Estimates from a network trained on simulations for materials that may not exist.

Formula & Space group & Theory & Elastic constant C12 [GPa] \\
\hline
Al3LuC3 & Pbca, No. 61 & ML-r2SCAN meta-GGA & 78 \\
Cr4MnCuSe8 & F-43m, No. 216 & ML-r2SCAN meta-GGA & 62 \\
Tl4Lu3Li2O12 & Pc, No. 7 & ML-r2SCAN meta-GGA & 88 \\
AgAuBeY & F-43m, No. 216 & ML-r2SCAN meta-GGA & 87 \\
V2MoGe6 & C222, No. 21 & ML-r2SCAN meta-GGA & 63 \\
AlBaSbSe & R3m, No. 160 & ML-r²SCAN+rVV10 & 26 \\
ZnCuBaY & R3m, No. 160 & ML-r2SCAN meta-GGA & 29 \\
Sc3Pt4Ba8O18 & Pm-3m, No. 221 & ML-r2SCAN meta-GGA & 78 \\
Ir2Mg2La & P4/mbm, No. 127 & ML-r2SCAN meta-GGA & 91 \\
CuAsTeSe & P21/m, No. 11 & ML-r2SCAN meta-GGA & 19 \\
TiBiCu & F-43m, No. 216 & ML-r²SCAN+rVV10 & 66 \\
ordered PdHg0.75Cd0.25 & I4/mmm, No. 139 & ML-r2SCAN meta-GGA & 93 \\